According to ML-r2SCAN, the Lu₂Ni₂O₇(110) surface [Fd-3m, #227] (from the bulk band edges) has an ionization potential of 5.90 eV.
At the ML-HSE06 level, the BaAgTeF(101) surface [P4/nmm, #129] (from the bulk band edges) shows an ionization potential of 4.20 eV.